Calculated results with some random noise added

Formula; Symmetry; System; Theory; Remark; Result
beta-Si3N4; P63/m; vacant Si site; approximate HSE06; "v_Si(-4) may not be converged; v_Si can rearrange into a lower defect"; ε(-3/-4) above the valence band maximum 3.81 eV
monoclinic ZrO2; -; Ge_Zr-Nb_Zr pair; approximate HSE06; -; position of the +2/+1 level above the VBM 0.54 eV
alpha-quartz SiO2; -; single O vacancy in the first coordination shell of a single O vacancy; approximate HSE06; -; transition level above valence band (0/-1) 7.37 eV
zinc-blende GaAs; -; Ga_As-O_As pair; approximate HSE06; -; transition level for 0/-1 relative to the VBM 0.11 eV
monoclinic HfO2; -; complex of La replacing a Hf atom and Lu at a Hf site; approximate HSE06; the host may rearrange around La_Hf–Lu_Hf(0); position of the 0/-2 level above the VBM 0.99 eV
bulk hexagonal BN; -; nitrogen atom occupying a boron site; approximate HSE06; N_B(+2) may not be converged; +2/+1 ionization level above the VBM 0.1 eV
wurtzite AlN; -; Ga on Al's site next to interstitial N; approximate HSE06; -; position of the +1/0 level above the VBM 2.23 eV
HfZrO4; Pc; C on O's site, an ordered alloy; approximate HSE06; the host may rearrange around C_O(+4); E(+4/+3) − E_VBM 3.21 eV
α-Al2O3; R-3c; Hf_Al-Mg_Al complex; approximate HSE06; -; E(0/-1) − E_VBM 7.7 eV
HfSiO4; I41/amd; F on O's site; approximate HSE06; the host may rearrange around F_O(-1); transition level above valence band (+1/-1) 5.42 eV
β-Ga2O3; -; complex of the O vacancy and a vacant O site; approximate HSE06; v_O–v_O(+4) has rearranged away from the named sites; ε(+4/+2) − E_V 1.85 eV
wurtzite GaN; -; complex of calcium in place of one gallium atom and substitutional fluorine on the nitrogen sublattice; approximate HSE06; -; energy of the +1/-1 transition above the valence band top 2.93 eV
4H-SiC; P63mc; Sc_Si-Si_C complex; approximate HSE06; Sc_Si–Si_C(+4) may not be converged; thermodynamic charge transition level (+4/+3) from the valence band -0.08 eV
bixbyite In2O3; Ia-3; nitrogen at an oxygen site; approximate HSE06; N_O(+5) may not be converged; ε(+5/+4) − E_V 0.39 eV